All results below come from a machine-learned surrogate that estimates what the named method would give; none is a calculation or measurement. Some random noise has been added.

Note on Re on Hf's site next to interstitial S in monoclinic HfO2 (P21/c): binding energy (positive if they attract) (between neutral defects) with surrogate HSE06 is 1.7 eV.
Applied to a copper–titanium defect pair (Cu(C)–Ti(C)) in C (Fd-3m), surrogate HSE06 gives the binding energy of the complex for neutral pair from neutral constituents (positive = bound) as about 1.5 eV.
For reference, the surrogate HSE06 binding energy (positive if they attract) (between neutral defects) for substitutional As on the Sb site complexed with substitutional Br on the Sb site in zinc-blende gallium(III) antimonide (F-43m) is about 0.35 eV.
System: Au on In's site next to Si on O's site in InGaZnO4 (P2/m, an ordered alloy); functional: surrogate HSE06; pair binding energy for neutral defects (energy released on pairing): about 3.4 eV.
